Estimates, from a fitted model

For each compound: ML-estimated lattice constant c [angstroms]; ML-estimated polycrystalline Young's modulus [gigapascals]; ML-estimated highest phonon frequency ω_max [meV]
Fe3Sc2Si3.5Sn1.5 (P4/mnc): 6.05, 196, 52.0
Dy(RhGe)6 (P6/mmm): 6.12, 212, 38.6
Na2LiBe1.96Ag0.04F7 (P-421m): 7.22, 40.7, 115
La2Co5C3 (P4/mbm): 5.93, 168, 84.0
Rb2Mn3C12O18 (P6/mmm): 8.46, 54, 213
CaCo2AsVO8 (R-3): 10.03, 102, 116
Y2.5Ge2.5Sb3 (P63/mcm): 7.79, 108, 26.8
PrNi2Ge3 (P6/mmm): 6.26, 148, 33.2
PrAgTe2 (P-421m): 5.68, 58, 18.5
Na3K6GaSb4 (P63/mmc): 12.70, 23.3, 29.1
Na4.8Li0.2NiSeO2 (P4/mmm): 9.78, 46.7, 72.9
Ge2Bi2Te4Se (R-3m): 26.39, 53, 21.7
HoOsGa (P6/mmm): 5.63, 152, 31.7
Li3GdFe3As3O15 (P63/m): 9.23, 121, 115
MnNiAs (P-62m): 3.974, 124, 34.3